Crystal, Space group, System, Functional, Remark, Result
ZnGeAs2, "I-42d, no. 122", "O-on-As substitution (OAs), optimal growth conditions for forming the defect", ML-r2SCAN with HSE06 band edges, further charges may be stable, formation energy (E_F = E_g/2) 1.93 eV
As8Se9S3, "P-1, no. 2", F-on-As substitution (FAs), "an ML model of the study of a defect (r2SCAN+rVV10, against HSE06's band edges)", further charges may be stable, defect formation enthalpy at mid-gap E_F under the growth conditions most favourable to the defect 0.89 eV
Sr4AlTaO8, "P21/c, no. 14", "Dy-on-Ta substitution (DyTa), optimal growth conditions for forming the defect", ML-r2SCAN with HSE06 band edges, further charges may be stable, formation energy (E_F = E_g/2) -0.35 eV
BaTi6O13, P-1, N on O's site, "an ML model of the study of a defect (r2SCAN, against HSE06's band edges)", further charges may be stable, defect formation enthalpy at mid-gap E_F under the growth conditions most favourable to the defect 2.14 eV
Dy2CdS4, "Fd-3m, no. 227", "S-on-Dy antisite (SDy), optimal growth conditions for forming the defect", ML-r2SCAN+rVV10 with HSE06 band edges, further charges may be stable, formation energy (E_F = E_g/2) 2.62 eV
BaZrO3, "Pm-3m, no. 221", "La-on-Ba substitution (LaBa), optimal growth conditions for forming the defect", ML-r2SCAN with HSE06 band edges, further charges may be stable, formation energy (E_F = E_g/2) -1.55 eV
HgMgS2, "Pna21, no. 33", "S-on-Hg antisite (SHg), optimal growth conditions for forming the defect", ML-r2SCAN with HSE06 band edges, further charges may be stable, formation energy (E_F = E_g/2) 1.94 eV
Ba2ScTaO6, "Fm-3m, no. 225", "F-on-O substitution (FO), optimal growth conditions for forming the defect", ML-r2SCAN with HSE06 band edges, further charges may be stable, formation energy (E_F = E_g/2) -1.04 eV
Ga4SiO8, "C2/m, no. 12", B-on-Si substitution (BSi), "an ML model of the study of a defect (r2SCAN, against HSE06's band edges, with one trapped carrier's self-interaction removed)", further charges may be stable, defect formation enthalpy at mid-gap E_F under the growth conditions most favourable to the defect 1.62 eV
Li6NCl3, "Ibca, no. 73", "vacancy on the Li sublattice (VLi), optimal growth conditions for forming the defect", ML-r2SCAN with HSE06 band edges, further charges may be stable, formation energy (E_F = E_g/2) 1.77 eV
Sr3Mo2O9, "C2/c, no. 15", "vacancy on the O sublattice (VO), optimal growth conditions for forming the defect", ML-r2SCAN with HSE06 band edges, further charges may be stable, formation energy (E_F = E_g/2) -1.70 eV
RaSr2Si3O9, "P-1, no. 2", "La-on-Sr substitution (LaSr), optimal growth conditions for forming the defect", ML-r2SCAN with HSE06 band edges, further charges may be stable, formation energy (E_F = E_g/2) -0.87 eV
NaCaSiO3(OH), P21, "N on O's site, in the growth that favours it most", ML-r2SCAN with HSE06 band edges, further charges may be stable, formation energy (E_F = E_g/2) 3.31 eV
KAsSe2, "Cc, no. 9", "Sb-on-Se substitution (SbSe), optimal growth conditions for forming the defect", ML-r2SCAN+rVV10 with HSE06 band edges, further charges may be stable, formation energy (E_F = E_g/2) 1.66 eV
Be4AlCuSi2GeN8, P1, "N vacancy, in the growth that favours it most", ML-r2SCAN+rVV10 with HSE06 band edges, further charges may be stable, formation energy (E_F = E_g/2) 3.37 eV
LiYAlVN4, "I-4, no. 82", "vacancy on the Y sublattice (v_Y), optimal growth conditions for forming the defect", ML-r2SCAN with HSE06 band edges, further charges may be stable, formation energy (E_F = E_g/2) 5.77 eV
Bi14O20(SO4), "Cm, no. 8", Tl-on-Bi substitution (TlBi), "an ML model of the study of a defect (r2SCAN, against HSE06's band edges)", further charges may be stable, defect formation enthalpy at mid-gap E_F under the growth conditions most favourable to the defect 0.36 eV
YVO4, "P4/nbm, no. 125", "Br-on-O substitution (Br_O), optimal growth conditions for forming the defect", ML-r2SCAN with HSE06 band edges, further charges may be stable, formation energy (E_F = E_g/2) 1.47 eV
C7H7NO2S, "P21/c, no. 14", "B-on-C substitution (BC), optimal growth conditions for forming the defect", ML-r2SCAN with HSE06 band edges, further charges may be stable, formation energy (E_F = E_g/2) 2.56 eV
Ti3Ni4Sb4, "I-42m, no. 121", "O-on-Sb substitution (OSb), optimal growth conditions for forming the defect", ML-r2SCAN with HSE06 band edges, further charges may be stable, formation energy (E_F = E_g/2) 5.51 eV
KLi3ThO4, "Pnma, no. 62", "Ca-on-K substitution (CaK), optimal growth conditions for forming the defect", ML-r2SCAN with HSE06 band edges, further charges may be stable, formation energy (E_F = E_g/2) 0.06 eV
Na3CuO2, "Ibam, no. 72", "Na self-interstitial (Na_i), optimal growth conditions for forming the defect", ML-r2SCAN with HSE06 band edges, further charges may be stable, formation energy (E_F = E_g/2) 1.98 eV
LaVS4, "I41/amd, no. 141", Co-on-vanadium substitution (Co_V), "an ML model of the study of a defect (r2SCAN, against HSE06's band edges)", further charges may be stable, defect formation enthalpy at mid-gap E_F under the growth conditions most favourable to the defect 1.69 eV
SnAsBr3, "P-3, no. 147", Se-on-As substitution (SeAs), "an ML model of the study of a defect (r2SCAN+rVV10, against HSE06's band edges)", further charges may be stable, defect formation enthalpy at mid-gap E_F under the growth conditions most favourable to the defect 0.86 eV